Provenance: each value below was estimated by a machine-learned model emulating the named method, and none was calculated or measured. Some random noise has been added.

What does ML-predicted HSE06 give for the binding energy (separated minus paired, all defects neutral) of one Zn atom in place of a host Ge atom next to a single Mg atom replacing Ge in germanium? 0.63 eV.
Based on ML-predicted r2SCAN, the solute segregation energy (energy with the dopant at its preferred interface site less that with it in the semiconductor) for an extra Ni atom between lattice sites sitting between the Hf5Ge3 film and the SiGe(110) surface (remark: an idealized interface) is estimated at -1.03 eV.
Within the ML-predicted r2SCAN approximation, the segregation energy for the Gd (hcp)/SiGe(001) heterointerface hosting substitutional Mg on the Si site (remark: an idealized interface) takes the value about -1.99 eV.
What does ML-predicted HSE06 give for the association energy (energy released on pairing, with all species neutral) of the nearest-neighbour configuration of one Y atom in place of a host Ge atom and the Al_Ge substitutional defect in Ge (Fd-3m)? 0.5 eV.
ML-predicted r2SCAN predicts the segregation energy per dopant atom for Te occupying one Ge site at the buried interface of amorphous PrYO3-covered Ge(001) (remark: an idealized interface; a learned potential made the glass) to be about -3.3 eV.
ML-predicted r2SCAN+rVV10 interfacial work of separation (both surfaces relaxed, impurity retained by the one that binds it more strongly) for Ce(001) on TaSi2(10-11) (C40 structure) with B at an areal density of 9.0 nm^-2 where the two meet (remark: this method has passed no lab check, and failed one on pairs that react): 3.2 J/m2.
For a system consisting of a substitutional P atom at the interface of Y2In (relaxed from COD 1539401) on Si(001) (remark: an idealized interface), the ML-predicted r2SCAN energy of segregation (dopant at the optimal interface site minus dopant in the semiconductor) is -1.1 eV.
Within ML-predicted r2SCAN, the impurity-modified work of separation for Mo(110) on BaO-ended cubic perovskite-type BaTiO3(001) with Ti at a dose of 3.2e14 cm^-2 trapped beneath the film (remark: not checked against measurements) comes to 1.1 J/m2.
The table lists the ML-predicted r2SCAN relaxed interfacial work of separation for an interface holding 6.3 atoms/nm² of B between Be(0001) and YB2(10-11) (aluminium diboride structure) (remark: not checked against measurements) as about 1.8 J/m2.
Entry for one Pd atom in place of a host W atom adjacent to the Cr adatom in monolayer WS2: ML-predicted HSE06 neutral-pair binding energy (positive when the pair is more stable than its separate neutral parts) = about 5.0 eV.
[ML-predicted HSE06] The neutral-pair binding energy for the 1NN complex of one B atom in place of a host Ge atom with an extra Fe atom between lattice sites in SiGe is about 1.06 eV.
The table lists the ML-predicted HSE06 binding energy (neutral pair relative to its separate neutral parts, positive if bound) for a defect pair in SiGe, ordered as zinc blende (the real alloy is random) with the Br_Si substitutional defect next to Ag at a site normally held by Ge as about 2.3 eV.
We consider Ca(111)/C-ended tungsten carbide-type WC(0001) with B impurities at 4.2e14 cm⁻² between film and substrate (remark: this method has passed no lab check, and failed one on pairs that react), for which the ML-predicted r2SCAN+rVV10 relaxed separation energy per unit area is about 3.3 J/m2.
